Estimates from a network trained on simulations for possibly hypothetical materials.

Crystal; Symmetry; System; Functional; Remark; Result
Sc₂TiIr₅B₂; P4/mbm, no. 127; -; ML-DFT-r2SCAN; -; mean atomic volume 13.6 A^3/atom
Zn₂V₂O₇; P2₁/c, no. 14; -; ML-r2SCAN+U; -; phonon free energy at 1000 K -218 meV/atom
La₂ScAlO₆; P2₁/c, no. 14; Hᵢ, in the growth environment that most promotes this defect; ML-r2SCAN with HSE06 band edges; further charges may be stable; formation energy (charge -1, Fermi level at VBM) 6.52 eV
Sc4IrTe; Pnma; -; ML-DFT-r2SCAN; -; L* value 70.7
Au₄InSn₂Ag; I4/mmm, no. 139; -; ML-DFT-r2SCAN; -; ε″ (interband, 3 eV) 5.35
Hf₄Zn₃IrPt₃Au; R-3m, no. 166; -; ML-DFT-r2SCAN; -; ε″ (interband, 1.5 eV) 22.9
Sc₂Ni₃Cu₄; Fmmm, no. 69; -; ML-DFT-r2SCAN; -; intensity reflection coefficient at 633 nm 61.8 %
Ti4V20Si3C12S9; P-6m2; -; ML-DFT-r2SCAN; -; ε″ (interband, 0.75 eV) 48.9
a-LaHfSiBaOx (La:Hf:Si:Ba = 64:20:13:3); -; -; ML-r2SCAN+rVV10; a learned potential made the glass; avg. CN of cations 6.33
Sc₂TiRh₄Ga; P4/mmm, no. 123; -; ML-DFT-r2SCAN; -; ωp,min 3.30 eV
Bi₂Te₂S; R-3m, no. 166; S(Bi), in the growth environment that most promotes this defect; ML-r2SCAN+rVV10 with HSE06 band edges; further charges may be stable; formation energy (charge 0, Fermi level at VBM) 1.75 eV
NaNO₃; P2₁/m, no. 11; -; ML-r2SCAN+rVV10; -; mean atomic volume 12.4 A^3/atom